According to ML-r2SCAN meta-GGA, titanium gold carbide (Ti₂AuC) (R3̄m) has a L* of 71.6.
At the ML-r2SCAN meta-GGA level, intermetallic RhAl₅ (P3m1) shows a L* of 83.2.
According to ML-r2SCAN meta-GGA, intermetallic AuPt₆Al₅ (C2/m) has a L* of 78.1.
According to ML-r2SCAN meta-GGA, Ti3Mn (Immm) has a L* of 80.3.
According to ML-r2SCAN meta-GGA, Mg₂Ni₅GeSi₂ (P4/mbm) has a L* of 77.1.
According to ML-r2SCAN meta-GGA, intermetallic Ta₃Ru₄Cu (Pmmm) has a L* of 79.7.
According to ML-r2SCAN meta-GGA, calcium manganese silicide (CaMn₃Si₂) (P6₃/mmc) has a L* of 71.0.
According to ML-r2SCAN meta-GGA, scandium niobium carbide (ScNbC) (Pmmn) has a L* of 73.3.
At the ML-r2SCAN meta-GGA level, Y12AgTeAu10 (I4) shows a L* of 71.0.
At the ML-r2SCAN meta-GGA level, intermetallic Ti₃Ag₂In₃ (Immm) shows a L* of 78.0.
According to ML-r2SCAN meta-GGA, intermetallic Pt₆CuAg (P4/mmm) has a L* of 87.8.
According to ML-r2SCAN meta-GGA, Ag₅AsO₆ (C2/m) has a L* of 48.2.